{"compound": "(Nb,V)Ox-inserted amorphous SiO2/HfO2 (inserted cations: 50% Nb, 50% V)", "method": "ML-r2SCAN", "remark": "a learned potential made the glass; this method failed a lab check; the HfO2 is largely crystalline", "Vth shift [V]": -0.27}
{"compound": "β-Al1.25In0.5Ga0.25O3–β-Ga2O3 heterointerface on a (010) β-AlIn0.25Ga0.75O3 substrate", "method": "an ML model of a dielectric-dependent hybrid + SOC", "remark": "this method failed a lab check", "ΔEv (first layer relative to the second layer) [eV]": -0.1}
{"compound": "CoMnBa4LiTeO12", "space_group": "#156", "method": "ML-r2SCAN+U", "G [GPa]": 50}
{"compound": "Fm-3m LuN(100) on I4/mmm Ba2PbO4(001)", "method": "ML-r2SCAN+rVV10 with HSE06 band edges", "ΔEv (film relative to the substrate) [eV]": 2.2}